However they are worded, all statements below give machine-learned estimates of the named method's results, not calculations or measurements. Some random noise has been added.

Modelling Pd₂Si(11-21) (Fe2P type) covered first with 9.4 atoms/nm² of F and then with Cr(110) (remark: not checked against measurements) with ML-r²SCAN, one finds that the impurity-modified work of separation is about 0.5 J m⁻².
If ML-r2SCAN+rVV10 is used for a layer of Pd(111) on a substrate of ZrO₂(111) (baddeleyite structure) with an amount of N equivalent to 1/2 ML sandwiched between them (remark: this method failed a lab check: a work of adhesion's change between two substrates), the resulting relaxed work of separation (impurity left on the energetically preferred surface) is 0.3 J m⁻².
The relaxed separation work that ML-r2SCAN+rVV10 assigns to the Cu(001)/Mo₂C(111) (ζ-Fe2N type) interface with Cl at a coverage of 0.62 ML (remark: this method has passed no lab check, and failed one on pairs that react) is 1.04 J m⁻².
We consider Bi(0001) on N-terminated TaN(10-12) (tungsten carbide structure) with O at a coverage of 2.17 ML trapped beneath the film (remark: not checked against measurements), for which the ML-r²SCAN work of adhesion (energy per area to part the interface into relaxed surfaces, leaving the impurity where the energy is lower) is about 0.60 J m⁻².
The ML-r2SCAN+rVV10 result for the work of separation of an interface holding 1.3e15 atoms/cm² of C between Pd(001) and ZrO₂(110) (polar orthorhombic hafnia structure) (remark: this method failed a lab check: a work of adhesion's change between two substrates) is about 1.2 J m⁻².
The ML-r2SCAN+rVV10 functional places the work of separation (relaxed separated slabs minus the joined interface, per unit area, with the impurity on its preferred side) for Re(0001) deposited over an amount of H equivalent to 0.87 ML on Hf-terminated SrHfO₃(010) (orthorhombic perovskite type) (remark: this method failed a lab check: a work of adhesion's change between two substrates) at 0.4 J m⁻².
Note on a layer of Ni(001) on a substrate of HfO₂(001) (baddeleyite structure) with 2/3 ML of P sandwiched between them (remark: not checked against measurements): relaxed separation work (lower of the values for leaving the impurity on the film or on the substrate) with ML-r²SCAN is 0.6 J m⁻².
Q: What is the ML-r2SCAN+rVV10 relaxed separation energy per unit area for the Sn(100)-on-CoSi₂(110) (fluorite type) interface carrying 5.9e14 O atoms per square centimetre (remark: this method has passed no lab check, and failed one on pairs that react)? A: about 1.4 J m⁻².
Q: What is the ML-r²SCAN relaxed film-substrate work of separation for a layer of Mo(110) on a substrate of Ni₂Si(100) (Co2Si type) with 0.55 ML of S sandwiched between them (remark: not checked against measurements)? A: 1.1 J m⁻².
As for Pt(001) on LiCl(001) (rock salt type) with O at 2.9 atoms per nm² trapped beneath the film (remark: this method failed a lab check: a work of adhesion's change between two substrates), the relaxed interfacial work of separation with ML-r2SCAN+rVV10 comes out at 0.50 J m⁻².
At the ML-r²SCAN level, the relaxed interfacial work of separation for a layer of Sb(0001) on a substrate of CoSi₂(111) (fluorite type) with S at 3.6 atoms per nm² sandwiched between them (remark: not checked against measurements) is 0.1 J m⁻².
